Rough figures, taken from calculations and perturbed at random

With approximate HSE06, we obtain for the nearest-neighbour pair of substitutional F on the O site and Ge occupying one Ga site in β-Ga2O3 an energy released by the reaction F_O(+1) + Ge_Ga(+1) → F_O–Ge_Ga(+2) of -0.86 eV.
With approximate HSE06, we obtain for a complex of a vacancy on the O sublattice and one C atom in place of a host Al atom at nearest-neighbour separation in α-Al2O3 (remark: C_Al–v_O(+3) may not be converged; C_Al–v_O can rearrange into a lower defect) a pair binding energy at total charge +3 of 0.68 eV.
Calculations on a complex of Ge at a Ga site and a N atom at an interstitial site in wurtzite GaN with approximate HSE06 yield a binding energy (positive if they attract) (Ge_Ga(+1) + N_i(0) → Ge_Ga–N_i(+1)) of 0.26 eV.
Calculations on B in place of one C atom paired with a C interstitial in 4H-SiC (P63mc) with approximate HSE06 yield a complex binding energy for total charge -1 of 0.99 eV.
Calculations on substitutional Mg on the Al sublattice next to Mg in place of one Al atom in wurtzite AlN with approximate HSE06 yield a binding energy with pair and constituents neutral of -0.1 eV.
With approximate HSE06, we obtain for a Mo vacancy in bulk 2H-MoS2 (remark: v_Mo(-3) may not be converged) a ε(-2/-3) referenced to the valence band edge of 1.8 eV.
With approximate HSE06, we obtain for a complex of one N atom in place of a host O atom and Zr at a site normally held by La at nearest-neighbour separation in hexagonal La2O3 (P-3m1) (remark: a level of Zr_La(0) may be missing) a binding energy of the neutral pair of 2.65 eV.
With approximate HSE06, we obtain for a nearest-neighbor pair of a F_i interstitial and a C interstitial in diamond cubic Si (Fd-3m) (remark: at or just beyond a band edge in HSE06) a ε(+2/0) above the valence band maximum of -0.09 eV.